# Approximate values from a learned model for possibly hypothetical materials (not first-principles results)

Pt7Cu on In2AsP(001); ML-r²SCAN with HSE06 band edges (remark: this method failed a lab check); electron barrier 0.04 eV
amorphous Si63Ti21Na16 oxide; ML-r²SCAN+rVV10 (remark: a learned potential made the glass); formation energy -2.98 eV/atom
W(110) on Ti-ended TiB2(0001) (aluminium diboride structure); ML-r²SCAN+rVV10 (remark: this method failed a lab check); work of separation 5.87 J/m²
a-Si0.81Ti0.13La0.06O1.384N0.39; ML-r²SCAN+rVV10 (remark: a learned potential made the glass); Young's modulus 98 GPa
Bi4In2S9 (space group No. 165), B(Bi); ML-HSE06 (remark: further charges may be stable); transition level above valence band (0/-1) 1.27 eV
R-3 ZnPdF6(01-12) on I4mm BaSrTi2O6(110) [perovskite (100)]; ML-r²SCAN+rVV10 with HSE06 band edges; valence offset (film less substrate) -2.36 eV
La2O2Se (space group P21/m); ML-r²SCAN; shear modulus 31.7 GPa
LaPt12Cu21Zn2 (space group No. 148); ML-r²SCAN; bulk modulus 180 GPa